Estimates from a network trained on simulations for real and hypothetical materials (not simulated directly)

[ML-r2SCAN] rhombohedral Ra₄CaHf₅O₁₅ (#166), (0001)-oriented surface: surface energy γ = 1.21 J/m^2
[ML-r2SCAN+rVV10] orthorhombic In₅SnSb₃Se (#20), (131)-oriented surface: surface energy γ = 0.53 J/m^2
[ML-HSE06] SnNpF6 (P-31c): predicted band-gap energy = 3.52 eV
[ML-r2SCAN+rVV10] Ba4Ti3Sn4Bi4Pd (Cmcm): shear modulus G = 25.6 GPa